a stack with a mixed oxide of polonium (75%) and gallium (25%) between amorphous SiO₂ and amorphous HfO₂ was studied in ML-r²SCAN (remark: a learned potential made the glass; this method failed a lab check; the HfO2 is largely crystalline), where its threshold shift equals -0.72 V.

A (100)-oriented surface of LuFeCu₆O₆ (No. 4) was studied in ML-r2SCAN+U, where its ionization potential equals 5.1 eV.

Within ML-r²SCAN, CaMn4O8 (Cmmm) is found to have a formation energy of -2.2 eV/atom.

Ca5V2O9 (P321) was studied in ML-r2SCAN+U+rVV10, where its shear modulus equals 57 GPa.

N vacancy (Va(N)) diffusion in ordered Ga₀.₅Al₀.₅N (No. 156) (ion charge: -3, path: the easiest) was studied in ML-r2SCAN on a learned potential's paths, where its migration barrier equals 3.0 eV.

Within ML-r2SCAN+rVV10, Ag (111)/B-terminated MgB₂ (10−14) (remark: this method failed a lab check) is found to have a work of separation of 1.8 J/m².

Within ML-r²SCAN, a (0001)-oriented surface of BiTiRuO₆ (No. 149) is found to have an ionization potential of 5.0 eV.

a Hg₀.₁₂₅Mg₀.₈₇₅S₀.₉₃₇₅Te₀.₀₆₂₅/In₀.₃₁₂₅Ga₀.₆₈₇₅As₀.₁₈₇₅Sb₀.₈₁₂₅ heterostructure, coherently strained to (110)-oriented GaSb was studied in ML-HSE06 + SOC (remark: this method failed a lab check), where its hole barrier from the first layer into the second equals -1.9 eV.